Surrogate-model predictions

{"formula": "polar orthorhombic HfO2", "case": "substitutional Al on the Hf site immediately neighbouring O occupying one Hf site", "xc": "estimated HSE06", "E_B (neutral) [eV]": 1.26}
{"formula": "α-Al2O3", "case": "nearest-neighbour pair of Cd on the Al sublattice and the Cd_Al substitutional defect", "xc": "surrogate HSE06", "charge-conserving binding energy for Cd_Al(0) + Cd_Al(+1) → Cd_Al–Cd_Al(+1) [eV]": 0.34}